Surrogate-model predictions

| Compound | Space group | System | Theory | Remark | (+3/+4) charge transition level below the CBM [eV] |
|---|---|---|---|---|---|
| monoclinic HfO2 | P21/c | C on O's site next to Mn on Hf's site | estimated HSE06 | shallow levels aren't counted | 3.61 |